Estimates for ideal, clean interfaces

{"formula": "Im-3m Nb(110) on Fm-3m K2Se(111)", "xc": "ML-r2SCAN+rVV10", "remark": "this method failed a lab check: work of separation", "work of separation [J/m²]": 0.52}
{"formula": "Ru(10-11) covered by YSi(010)", "xc": "ML-r2SCAN+rVV10", "work of separation [J/m²]": 3.14}
{"formula": "Cr(110) on Ti-ended CaTiO3(010) (orthorhombic perovskite structure)", "xc": "ML-r2SCAN+rVV10", "remark": "this method failed a lab check: a work of adhesion's change between two substrates", "work of separation [J/m²]": 2.21}
{"formula": "GeS(001) covered by TiGa3(101)", "xc": "ML-r2SCAN+rVV10", "remark": "this method failed a lab check: work of separation", "work of separation [J/m²]": 0.8}
{"formula": "Pb(001)/CoSi2(111)", "xc": "ML-r2SCAN+rVV10", "remark": "this method has passed no lab check, and failed one on pairs that react", "work of separation [J/m²]": 1.7}
{"formula": "P3121 AlPO4(0001) on Pmc21 AlGaN2(100) [wurtzite (11-20)]", "xc": "ML-r2SCAN+rVV10", "work of separation [J/m²]": 1.69}
{"formula": "R-3m CdCl2(0001) on P-421m BaTe3(100)", "xc": "ML-r2SCAN+rVV10", "work of separation [J/m²]": 0.15}
{"formula": "Zn(0001) covered by ThGe(100)", "xc": "ML-r2SCAN+rVV10", "work of separation [J/m²]": 1.49}
{"formula": "CdP2(010) covered by FeAs2(010)", "xc": "ML-r2SCAN+rVV10", "work of separation [J/m²]": 0.58}
{"formula": "Ag(111) covered by WSi2(001)", "xc": "ML-r2SCAN+rVV10", "work of separation [J/m²]": 2.25}
{"formula": "Pm-3m ScRh3(110) on I4/mmm Pt2Si(112)", "xc": "ML-r2SCAN+rVV10", "work of separation [J/m²]": 4.32}
{"formula": "ThRh3(111) covered by PtIn2(111)", "xc": "ML-r2SCAN+rVV10", "work of separation [J/m²]": 2.4}
{"formula": "Sr(001)/N-terminated Ti3AlN(111)", "xc": "ML-r2SCAN+rVV10", "remark": "this method has passed no lab check, and failed one on pairs that react", "work of separation [J/m²]": 1.75}
{"formula": "P43212 SiO2(001) on I41/a CaWO4(001)", "xc": "ML-r2SCAN+rVV10", "work of separation [J/m²]": 2.23}
{"formula": "K2Te(111) covered by AgScO2(0001)", "xc": "ML-r2SCAN+rVV10", "work of separation [J/m²]": 1.5}
{"formula": "Y2Ti2O7(110) covered by ScPd3(110)", "xc": "ML-r2SCAN+rVV10", "remark": "this method failed a lab check: work of separation", "work of separation [J/m²]": 1.36}